Surrogate-model predictions

hexagonal Zr5Si3 (10-10)/orthorhombic CaTiO3 (100) stack / surrogate r2SCAN+rVV10 (remark: this method failed a lab check: work of separation) / work of separation W_sep: 2.44 J/m^2
trigonal La2O3 (0001)/tetragonal CaO2 (001) stack / surrogate r2SCAN+rVV10 / work of separation W_sep: 0.73 J/m^2
I-43d Y2C3(100) on Fm-3m Rh2P(100) / surrogate r2SCAN+rVV10 / work of separation W_sep: 3.62 J/m^2
bcc Cs (110)/rhombohedral KErS2 (10-14) stack / surrogate r2SCAN+rVV10 (remark: this method failed a lab check: work of separation) / work of separation W_sep: 0.56 J/m^2
CsCl-type TmTl (100)/trigonal Ho2O2Se (01-11) stack / surrogate r2SCAN+rVV10 (remark: this method failed a lab check: work of separation) / work of separation W_sep: 2.37 J/m^2
hexagonal Ru (0001)/cubic LiZn (100) stack / surrogate r2SCAN+rVV10 / work of separation W_sep: 2.9 J/m^2
fluorite-type DyH2 (111)/trigonal SrGeTeO6 (0001) stack / surrogate r2SCAN+rVV10 (remark: this method failed a lab check: work of separation) / work of separation W_sep: 0.92 J/m^2
Pnma LaScO3(001) on Pnma LaLuO3(100) / surrogate r2SCAN+rVV10 / work of separation W_sep: 2.69 J/m^2